Surrogate-model predictions

{"compound": "film of tetragonal Ni3P(100) on cubic CoSi(110)", "method": "surrogate r²SCAN+rVV10", "work per unit area to separate the interface into two free surfaces [J/m²]": 3.42}